Rough figures, taken from calculations and perturbed at random

At the approximate r2SCAN level, the interstitial Ga atom with charge +1 in zinc-blende ZnS shows a migration barrier (in all three dimensions) of 0.57 eV.